Estimates for ideal, clean interfaces

Task: estimate the surrogate r2SCAN+rVV10 result for MoTe2(001) (P2_1/m) on TiRu(110) (Pm-3m).
Answer: separation work 1.9 J/m2

Q: What does surrogate r2SCAN+rVV10 give for Cu(100) (Fm-3m) on P2O5(100) (Pnma) (remark: this method failed a lab check: work of separation)?
A: The separation work is 0.4 J/m2.

Task: estimate the surrogate r2SCAN+rVV10 result for BiF3(100) (Pnma) on SrSiO3(10-1) (C2/c).
Answer: separation work 1 J/m2

Task: estimate the surrogate r2SCAN+rVV10 result for BaPd(010) (Cmcm) on Cr3C2(001) (Pnma).
Answer: separation work 1.5 J/m2

Task: estimate the surrogate r2SCAN+rVV10 result for La2Si2O7(001) (P2_1/c) on GeTe(100) (Fm-3m).
Answer: separation work 0.4 J/m2

Q: What does surrogate r2SCAN+rVV10 give for MgSe2(100) (Pa-3) on ZnSe2(100) (Pa-3)?
A: The separation work is 0.7 J/m2.

Task: estimate the surrogate r2SCAN+rVV10 result for MgAg(100) (Pm-3m) on CuInTe2(001) (I-42d) (remark: this method failed a lab check: work of separation).
Answer: separation work 1.4 J/m2

Q: What does surrogate r2SCAN+rVV10 give for PaN(111) (Fm-3m) on Pt3Si(110) (C2/m)?
A: The separation work is 5 J/m2.

Q: What does surrogate r2SCAN+rVV10 give for CdBr2(0001) (P6_3mc) [4H polytype] on InS(010) (Pnnm)?
A: The separation work is 0.2 J/m2.

Q: What does surrogate r2SCAN+rVV10 give for Pm-3m TiRe(100) on Fd-3m Si(100) (remark: this method failed a lab check: work of separation)?
A: The separation work is 5.2 J/m2.

Task: estimate the surrogate r2SCAN+rVV10 result for WC(10-10) (P-6m2) on CoSi(100) (P2_13).
Answer: separation work 4.1 J/m2

Q: What does surrogate r2SCAN+rVV10 give for ZrTe3(001) (P2_1/m) on Na2S5(110) (Pnma) (remark: this method failed a lab check: work of separation)?
A: The separation work is 0.2 J/m2.

Task: estimate the surrogate r2SCAN+rVV10 result for P6/mmm ScB2(0001) on I41/amd NbBO4(100) (remark: this method failed a lab check: work of separation).
Answer: separation work 3.5 J/m2

Task: estimate the surrogate r2SCAN+rVV10 result for MoC(10-10) (P-6m2) on Ge(110) (Fd-3m) (remark: this method failed a lab check: work of separation).
Answer: separation work 2.6 J/m2

Task: estimate the surrogate r2SCAN+rVV10 result for KF(100) (Fm-3m) on IrF3(10-14) (R-3c).
Answer: separation work 1.4 J/m2

Task: estimate the surrogate r2SCAN+rVV10 result for Ta4N5(001) (I4/m) on LaPb3(100) (Pm-3m).
Answer: separation work 2.1 J/m2